These calculated values have been blurred a little, so none is exact.

If approximate HSE06 is used for the Al_Ga–S_O center in monoclinic Ga2O3 (remark: the host may rearrange around Al_Ga–S_O(+4)), the resulting metastable trap level Et − Ev (5+/4+) is 0.32 eV.
In the case of P-3m1 Ta2C(10-10) on Pmmn Cu3Al(100), the ideal work of separation from approximate r2SCAN+rVV10 is about 4.28 J m-2.
At the approximate r²SCAN level, the metastable acceptor ionization energy (0/-) for the N_O–V_O center in hafnon (HfO4Si) is 3.4 eV.
Approximate r²SCAN | the Sb_Sn–V_Sn center in tetragonal rutile O2Sn (remark: the host may rearrange around Sb_Sn–v_Sn(0); Sb_Sn–v_Sn can rearrange into a lower defect) | trap level Et − Ev (0/2-) | 0.93 eV
Our approximate HSE06 estimate of the metastable trap depth Ec − Et (3+/2+) for the N_O–H_i center in MgO (Fm-3m, cubic) is about 6.56 eV.
Based on approximate HSE06, the impurity energy in bulk Si0.5Ge0.5 relative to bulk silicon for In incorporated on Ge or Si sites at the boundary between the Si0.5Ge0.5 layer and the underlying Si(001) (sheet concentration of 1.69×10¹⁴ atoms/cm²) (remark: the alloy is an ordered stand-in) is estimated at about -0.3 eV.
We report the approximate r²SCAN migration energy (Em) for three-dimensional transport for diffusion of the Fe_Sc-V_Sc complex in bixbyite O3Sc2 (triply negative, unpaired electrons: 5) as about 2.5 eV.
